Estimates for ideal, clean interfaces

cubic ScSb(100) on a cubic Si(110) substrate; surrogate r2SCAN+rVV10 (remark: this method failed a lab check: work of separation); work of separation: 1.4 J m⁻²
Fd-3m TiW(100) [bcc (100)] on Cmcm YGe3(010); surrogate r2SCAN+rVV10; work of separation: 3.7 J m⁻²
cubic LaPb3(100) on a cubic Ir(111) substrate; surrogate r2SCAN+rVV10; work of separation: 3.2 J m⁻²
rhombohedral CuAlO2(01-12) on a hexagonal BN(0001) substrate; surrogate r2SCAN+rVV10; work of separation: 0.4 J m⁻²
orthorhombic NiSi(001) on a trigonal SiTe2(0001) substrate; surrogate r2SCAN+rVV10; work of separation: 1.2 J m⁻²
cubic SrZrO3(110) on a cubic PtP2(110) substrate; surrogate r2SCAN+rVV10; work of separation: 1.4 J m⁻²
C2/m TaSb2(10-1) on I4/mmm In(101); surrogate r2SCAN+rVV10; work of separation: 0.9 J m⁻²
B2 NdZn(100) on a hexagonal GaN(10-10) substrate; surrogate r2SCAN+rVV10 (remark: this method failed a lab check: work of separation); work of separation: 2.4 J m⁻²
tetragonal Ti2N(111) on a face-centered cubic Pd(100) substrate; surrogate r2SCAN+rVV10; work of separation: 5 J m⁻²
orthorhombic IrGe(001) on an orthorhombic NiSi(001) substrate; surrogate r2SCAN+rVV10; work of separation: 3 J m⁻²
Pnma Ir2Si(010) on Fm-3m CeO2(110); surrogate r2SCAN+rVV10 (remark: this method failed a lab check: work of separation); work of separation: 1.8 J m⁻²
monazite-structured LaPO4(001)–Pt3Sn(111) interface; surrogate r2SCAN+rVV10 (remark: this method failed a lab check: a work of adhesion's change between two substrates); work of separation: 0.7 J m⁻²